Output of a DFT surrogate for possibly hypothetical materials

With ML-r²SCAN+rVV10, we obtain for glassy tin lead indium zirconium oxide (Pb/(Sn+Pb+In+Zr) = 0.24, In/(Sn+Pb+In+Zr) = 0.22, Zr/(Sn+Pb+In+Zr) = 0.13) (remark: a learned potential made the glass) a density of 6.80 g/cm3.

With ML-r²SCAN+rVV10, we obtain for glassy Se-Ta (26 at.% Ta, balance Se) (remark: a learned potential made the glass) a density of 6.41 g/cm3.

With ML-r²SCAN+rVV10, we obtain for amorphous Si39Al37Nb24 oxynitride with 50% N (remark: a learned potential made the glass) a density of 3.68 g/cm3.

Calculations on glassy hafnium strontium tellurium oxide (Sr/(Hf+Sr+Te) = 0.38, Te/(Hf+Sr+Te) = 0.17) with ML-r²SCAN+rVV10 (remark: a learned potential made the glass) yield a density of 6.61 g/cm3.

Calculations on glassy magnesium phosphorus hafnium oxide (P/(Mg+P+Hf) = 0.4, Hf/(Mg+P+Hf) = 0.07) with ML-r²SCAN+rVV10 (remark: a learned potential made the glass) yield a density of 3.42 g/cm3.

With ML-r²SCAN+rVV10, we obtain for amorphous Co64Zr36 oxide (remark: a learned potential made the glass) a density of 5.59 g/cm3.

Calculations on amorphous Hf73Ni18Sc9 oxide with ML-r²SCAN+rVV10 (remark: a learned potential made the glass) yield a density of 8.73 g/cm3.

Calculations on glassy boron potassium aluminum silicon oxide (K/(B+K+Al+Si) = 0.25, Al/(B+K+Al+Si) = 0.11, Si/(B+K+Al+Si) = 0.11) with ML-r²SCAN+rVV10 (remark: a learned potential made the glass) yield a density of 2.12 g/cm3.

With ML-r²SCAN+rVV10, we obtain for glassy Se-Ge-Te (29 at.% Ge and 27 at.% Te, balance Se) (remark: a learned potential made the glass) a density of 4.64 g/cm3.

With ML-r²SCAN+rVV10, we obtain for glassy La-In-O (cation ratio La:In = 51:49) (remark: a learned potential made the glass) a density of 6.47 g/cm3.

Calculations on amorphous Mg46Ni38Zr16 oxide with ML-r²SCAN+rVV10 (remark: a learned potential made the glass) yield a density of 4.39 g/cm3.

Calculations on glassy titanium yttrium oxide (Ti0.86Y0.14O1.93) with ML-r²SCAN+rVV10 (remark: a learned potential made the glass) yield a density of 4.16 g/cm3.

Calculations on glassy Se-Bi-Te (40 at.% Bi and 11 at.% Te, balance Se) with ML-r²SCAN+rVV10 (remark: a learned potential made the glass) yield a density of 6.53 g/cm3.

Calculations on amorphous Ga91B9 oxynitride with 34% N with ML-r²SCAN+rVV10 (remark: a learned potential made the glass) yield a density of 5.03 g/cm3.

With ML-r²SCAN+rVV10, we obtain for amorphous Al40Zr34B26 oxide (remark: a learned potential made the glass) a density of 3.86 g/cm3.

Calculations on glassy Te-Ta-B (19 at.% Ta and 8 at.% B, balance Te) with ML-r2SCAN (remark: a learned potential made the glass) yield a density of 6.54 g/cm3.

Calculations on glassy Ge-As-Se-S (14 at.% As, 14 at.% Se and 5 at.% S, balance Ge) with ML-r²SCAN+rVV10 (remark: a learned potential made the glass) yield a density of 4.95 g/cm3.

With ML-r2SCAN, we obtain for melt-quenched amorphous Ta-Al-Ni (27 at.% Al and 19 at.% Ni, balance Ta) (remark: a learned potential made the glass) a density of 12.09 g/cm3.

With ML-r²SCAN+rVV10, we obtain for glassy YHfON (35.3 at.% Y, 5.8 at.% Hf, 47.7 at.% O and 11.2 at.% N) (remark: a learned potential made the glass) a density of 5.72 g/cm3.

With ML-r2SCAN, we obtain for melt-quenched amorphous Fe-B-Co (20 at.% B and 18 at.% Co, balance Fe) (remark: a learned potential made the glass) a density of 7.57 g/cm3.

With ML-r²SCAN+rVV10, we obtain for glassy IGTO (In:Ga:Sn = 52:31:17) (remark: a learned potential made the glass) a density of 6.41 g/cm3.

With ML-r2SCAN, we obtain for glassy W-B-Si (30 at.% B and 12 at.% Si, balance W) (remark: a learned potential made the glass) a density of 14.87 g/cm3.

With ML-r²SCAN+rVV10, we obtain for amorphous Si52Ge12Te25Ga11 (remark: a learned potential made the glass) a density of 4.19 g/cm3.

With ML-r²SCAN+rVV10, we obtain for glassy boron tellurium oxide (Te/(B+Te) = 0.4) (remark: a learned potential made the glass) a density of 3.95 g/cm3.